According to ML-r²SCAN+rVV10, non-crystalline CrAsSe (atomic ratio Cr:As:Se = 23:18:59) (remark: a learned potential made the glass) has a density of 4.6 g/cc. At the ML-r2SCAN level, Sr4InH8Pt4Pb3 (Cm) shows a bulk modulus of 51 GPa. At the ML-HSE06 with spin–orbit coupling level, ZnSe/Al0.25Ga0.75As0.5Sb0.5 on InP0.5Sb0.5(001) (remark: this method failed a lab check) shows a valence band offset Ev(ZnSe) − Ev(Al0.25Ga0.75As0.5Sb0.5) of -0.9 eV. According to ML-HSE06, Mg2Nb2O7 (P-1) has an ε∞ of 3.6. According to ML-r²SCAN and r²SCAN+rVV10, BaCdSe2 (R-3m) has an ε(0) of 21. At the ML model of a dielectric-dependent hybrid with spin–orbit coupling level, a β-Ga1.5In0.5O3/β-Ga2O3 heterostructure on a (010) β-Ga2O3 substrate (remark: this method failed a lab check) shows a conduction band offset Ec(β-Ga2O3) − Ec(β-In0.5Ga1.5O3) of 0.5 eV. According to ML-PBEsol, the (0001) surface of ZrNbGa (P-6m2) has a workfunction of 3.3 eV. According to ML-r²SCAN+rVV10, the (100) surface of Mg10Ag2Sn5 (P42/mnm) has a workfunction of 4.0 eV.